Surrogate-model predictions for materials that may not exist:

an ML model of the study of adsorption in HSE06 (starting from r2SCAN's structures) gives the (0001) Ba$_2$HfSe$_4$ surface (space group R3m, no. 160) a HSE06 adsorption energy of S of 0.35 eV.
ML-HSE gives a-Ga$_{14}$Sb$_{12}$Te$_{74}$ (remark: a learned potential made the glass) a predicted energy gap excluding band tails of 1.22 eV.
ML-r²SCAN predicts that the (0001) surface of CsNb3O8 (space group P-3) has a specific surface energy of 0.21 J m-2.
ML-HSE06 + SOC gives the Al$_x$Ga$_{1-x}$Sb (x = 0.25)/AlSb heterojunction, coherently strained to (001)-oriented AlAs$_{0.375}$Sb$_{0.625}$ (remark: this method failed a lab check) a conduction band step from Al$_{0.25}$Ga$_{0.75}$Sb to AlSb of -0.03 eV.